# Machine-learning estimates for real and hypothetical materials (not simulated directly)

At the ML-DFT-HSE06 level, Ba(VO)2(AsO4)2 in Cc shows a predicted bandgap energy of 3.3 eV.
At the ML-r²SCAN+rVV10 level, amorphous In50Zn31Sn19 oxide (remark: a learned potential made the glass) shows a gravimetric density of 6.5 g/cm3.
At the ML-DFT-r2SCAN level, Pb24As8O43 in P1 shows an effective mass of electrons of 1.6 m0.
At the ML-r²SCAN+rVV10 level, Fe5Ni36As15Pt24 in P2/m (remark: without LO-TO splitting) shows a highest optical phonon frequency at Γ of 305 cm^-1.